Values estimated by a neural network for real and hypothetical materials (not first-principles results)

## 58Ta2O5·42Sc2O3 glass
ML-r2SCAN results
remark: a learned potential made the glass
static dielectric constant: 19.7

## 62.2ZnO·34.2SnO2·3.6In2O3 glass
ML-r2SCAN results
remark: a learned potential made the glass
static dielectric constant: 14.5

## 93Al2O3·7Ga2O3 glass
ML-r2SCAN results
remark: a learned potential made the glass
static dielectric constant: 8.7

## 64.9SiO2·29.7Al2O3·5.4La2O3 glass
ML-r2SCAN results
remark: a learned potential made the glass
static dielectric constant: 7.00

## 44.1In2O3·42.5SiO2·13.4B2O3 glass
ML-r2SCAN results
remark: a learned potential made the glass
static dielectric constant: 10.4

## amorphous Si62Sr21Al17 oxide
ML-r2SCAN results
remark: a learned potential made the glass
static dielectric constant: 6.52

## Mg16Sc4Se80 glass
ML-r2SCAN results
remark: a learned potential made the glass
static dielectric constant: 10.6

## Al0.59B0.41O1.036N0.309 glass
ML-r2SCAN results
remark: a learned potential made the glass
static dielectric constant: 7.15

## Si0.75Ba0.25O1.476N0.182 glass
ML-r2SCAN results
remark: a learned potential made the glass
static dielectric constant: 7.7

## 61.3Ta2O5·38.7HfO2 glass
ML-r2SCAN results
remark: a learned potential made the glass
static dielectric constant: 18.4

## 58.7Ta2O5·22.2TiO2·19SiO2 glass
ML-r2SCAN results
remark: a learned potential made the glass
static dielectric constant: 16.9

## amorphous La88Si12 oxynitride with 31% N
ML-r2SCAN results
remark: a learned potential made the glass
static dielectric constant: 27.2